{"compound": "BaGeRh2Zn", "space_group": "I4mm, #107", "method": "ML-r2SCAN", "C13 [GPa]": 45}
{"compound": "AlGe2Ni8", "space_group": "Immm, #71", "method": "ML-r2SCAN", "C13 [GPa]": 157}